# Predictions of a model fitted to DFT for known or invented materials

[ML-r2SCAN+rVV10] MgSiN2(100) with an Au(111) overlayer (remark: this method failed a lab check): contact angle θ = 75 deg
[ML-r2SCAN+rVV10] α-cristobalite-structured SiO2(001) with a Bi(0001) overlayer (remark: this method failed a lab check): contact angle θ = 9 deg
[ML-r2SCAN+rVV10] LiAlO2(100) with a Mg(0001) overlayer (remark: this method failed a lab check): contact angle θ = 121 deg
[ML-r2SCAN+rVV10] La2SiO5(−101) with a Pb(111) overlayer (remark: this method failed a lab check): contact angle θ = 88 deg
[ML-r2SCAN+rVV10] LiF(001) with a Zn(0001) overlayer (remark: this method failed a lab check): contact angle θ = 118 deg
[ML-r2SCAN+rVV10] Ta-terminated tungsten carbide-structured TaN(10−11) with a Ta(110) overlayer (remark: this method failed a lab check): contact angle θ = 59 deg
[ML-r2SCAN+rVV10] Pt2Si(112) with a Ga(010) overlayer (remark: this method failed a lab check): contact angle θ = 25 deg
[ML-r2SCAN+rVV10] Zr-terminated CaZrO3(010) with a K(110) overlayer (remark: this method failed a lab check): contact angle θ = 0 deg
[ML-r2SCAN+rVV10] Os(0001) on TiSi-ended Ti5Si3(10−11) (Mn5Si3 structure) (remark: this method failed a lab check): contact angle θ = 76 deg
[ML-r2SCAN+rVV10] Pt2Si(101) with a CoAl(110) overlayer (remark: this method failed a lab check): contact angle θ = 79 deg
[ML-r2SCAN+rVV10] Rh(111) on N-ended TaN(0001) (tungsten carbide structure) (remark: this method failed a lab check): contact angle θ = 74 deg
[ML-r2SCAN+rVV10] Zr(0001) on YTaO4(−111) (M′-fergusonite structure) (remark: this method failed a lab check): contact angle θ = 86 deg
[ML-r2SCAN+rVV10] ThO2(111) with a TiN(001) overlayer (remark: this method failed a lab check): contact angle θ = 123 deg
[ML-r2SCAN+rVV10] Mo(110) on SrSnO3(001) (orthorhombic perovskite structure) (remark: this method failed a lab check): contact angle θ = 96 deg
[ML-r2SCAN+rVV10] Bi(0001) on NbB(111) (CrB structure) (remark: this method failed a lab check): contact angle θ = 0 deg
[ML-r2SCAN+rVV10] BeO(10−10) with a W(110) overlayer (remark: this method failed a lab check): contact angle θ = 137 deg